Estimated by a model fitted to DFT

Compound & Functional & Work of separation W$_{sep}$ [J/m^2] \\
\hline
ScCl$_3$(0001)/CsH(100) stack & ML-estimated r2SCAN+rVV10 & 0.22 \\
ZrMo$_2$(100)/Fe$_3$Al(100) stack & ML-estimated r2SCAN+rVV10 & 4.49 \\